RhPd2SiTe4 [Pm] by ML-r2SCAN+rVV10 → mean ε2 over 800–2500 nm (interband only, no Drude term) 26